CaNaFeWO6 in P64; ML-r²SCAN+U and HSE06; high-frequency dielectric constant 4.32
(130) orthorhombic Ba<sub>2</sub>BeP<sub>2</sub> surface in Cmc2<sub>1</sub>; an ML model of the study of adsorption in HSE06+D4 (starting from r²SCAN's structures); hydrogen adsorption energy E<sub>ads</sub> at the HSE06-D4 level 0.09 eV
a-Mg<sub>0.36</sub>Al<sub>0.35</sub>Ta<sub>0.29</sub>O<sub>1.61</sub>; ML-r²SCAN+rVV10 (remark: a learned potential made the glass); Young's modulus E 124 GPa
orthorhombic ScTiCu<sub>2</sub>B<sub>2</sub>S<sub>5</sub> in Cmmm; ML-r²SCAN, quasi-harmonic to first order; r²SCAN orientation-averaged coefficient of linear thermal expansion at 300 K 10.7 ppm/°C
a-SiPO<sub>x</sub>N<sub>y</sub> (Si:P = 66:34, O:N = 68:32); ML-r²SCAN+rVV10 (remark: a learned potential made the glass); Young's modulus E 106 GPa
TiN(100)/1L WS<sub>2</sub>; ML-r²SCAN+rVV10 with HSE06 band edges (remark: this method failed a lab check); Schottky barrier to the conduction band 0.12 eV
Au(111) on B2O3(01−11) (trigonal boria structure); ML-r²SCAN+rVV10 with HSE06 band edges; Schottky barrier to the conduction band 3.85 eV
BaCdU2O8 in P2/m; ML-r2SCAN; estimated VBM–CBM gap 2.10 eV
YAcO3 in P2_1/m, No. 11; ML-GW (G0W0@r²SCAN); estimated VBM–CBM gap 5.00 eV
amorphous SiO2/HfO2 with an oxide layer of Gd; ML-r2SCAN (remark: a learned potential made the glass; this method failed a lab check; the HfO2 is largely crystalline); threshold-voltage change (ΔV<sub>TH</sub>) -0.446 V
(110) orthorhombic Ca<sub>2</sub>TiSi<sub>4</sub>Ni<sub>4</sub>Ge<sub>3</sub> surface in Cmmm; ML-r2SCAN; specific surface energy 1.27 J/m^2
Co2RhPd2 in C2/m; ML-r2SCAN; ω<sub>p</sub> 5.41 eV
(100) pyrite-type CuS<sub>2</sub> surface; ML-r2SCAN; r²SCAN adsorption energy of CO -0.49 eV
ZrTe<sub>5</sub>(010) [Cmcm]/Rb<sub>2</sub>S<sub>5</sub>(001) [P2<sub>1</sub>2<sub>1</sub>2<sub>1</sub>]; ML-r²SCAN+rVV10 with HSE06 band edges (remark: this method failed a lab check); Schottky barrier to the conduction band 1.78 eV
(01-12) rhombohedral Mn<sub>3</sub>Cd<sub>2</sub>In<sub>6</sub>PbBr<sub>24</sub> surface in R3; ML-r²SCAN+rVV10; specific surface energy 0.23 J/m^2
rhombohedral La<sub>2</sub>Y<sub>4</sub>Sc<sub>4</sub>Te<sub>15</sub> in R-3; ML-r²SCAN+D4; B<sub>0</sub> 35.7 GPa
tetragonal HfTi<sub>3</sub>Cr<sub>3</sub>Ni<sub>9</sub> in P4/nbm; ML-r2SCAN; shear modulus G 75 GPa
ZrTa3 in Pm-3m, (111) surface; an ML model of the study of adsorption in HSE06 (starting from r²SCAN's structures); HSE06 adsorption energy of S -3.59 eV
tetragonal Al<sub>2</sub>Ag<sub>2</sub>Te<sub>3</sub>Se in P4<sub>2</sub>/ncm; ML-HSE06; high-frequency dielectric constant 6.84
cubic Mo in Im-3m, single calcium impurity atom; ML-r2SCAN; dissolution energy from the elemental solute 2.86 eV
NbPd6Se in P4/mmm, (001) surface; ML-RPBE; CO adsorption energy using the revised PBE functional of Hammer, Hansen and Nørskov -0.80 eV
cubic BeHg<sub>3</sub>Se<sub>4</sub> in P-43m, Hg interstitial migration, ion charge: 2, path: the easiest; ML-r²SCAN on a learned potential's paths; E<sub>m</sub> 0.41 eV
hexagonal Zr in P6<sub>3</sub>/mmc, single tellurium impurity atom; ML-r2SCAN; dissolution energy from the elemental solute -1.09 eV
CdF<sub>2</sub>(110) [Fm-3m]/Si<sub>3</sub>N<sub>4</sub>(10-10) [P31c] interface; ML-r²SCAN+rVV10 with HSE06 band edges; E<sub>v</sub>(CdF<sub>2</sub>) - E<sub>v</sub>(Si<sub>3</sub>N<sub>4</sub>) -3.28 eV
LiF(100) [Fm-3m]/AcBr<sub>3</sub>(11-20) [P6<sub>3</sub>/m] interface; ML-r²SCAN+rVV10 with HSE06 band edges; E<sub>v</sub>(LiF) - E<sub>v</sub>(AcBr<sub>3</sub>) -1.79 eV
tetragonal ZrSbP<sub>2</sub> in P4/nmm, pair of Sb_P and P_Sb antisite defects, charge: 0; ML-r2SCAN; close anti-site pair energy 0.72 eV
BaS(100) [Fm-3m]/Rb<sub>2</sub>TeCl<sub>6</sub>(111) [Fm-3m] junction, lattice match 2; ML-r²SCAN+rVV10 (remark: this method failed a lab check); W<sub>sep</sub> 0.30 J/m^2
tetragonal Ba<sub>2</sub>NiMg<sub>3</sub>In<sub>4</sub> in P-4m2; ML-r2SCAN; ΔH<sub>f</sub> -0.31 eV per atom
SrTiO<sub>3</sub>/Sr<sub>0.5</sub>Ba<sub>0.5</sub>GeO<sub>3</sub> heterostructure, strained to LaAl<sub>0.75</sub>Ga<sub>0.25</sub>O<sub>3</sub> (001); an ML model of a dielectric-dependent hybrid+SOC (remark: this method failed a lab check); E<sub>c</sub>(Ba<sub>0.5</sub>Sr<sub>0.5</sub>GeO<sub>3</sub>) - E<sub>c</sub>(SrTiO<sub>3</sub>) -1.77 eV
CuI(110) [F-43m]/BaO<sub>2</sub>(001) [I4/mmm] junction; ML-r²SCAN+rVV10 (remark: this method failed a lab check); W<sub>sep</sub> 0.19 J/m^2
β-ZrF<sub>4</sub>; ML-r2SCAN; high-frequency dielectric constant 2.77
orthorhombic Y<sub>2</sub>Mg<sub>2</sub>BeCu<sub>2</sub>S<sub>7</sub> in I222; ML-r2SCAN; B<sub>0</sub> 76 GPa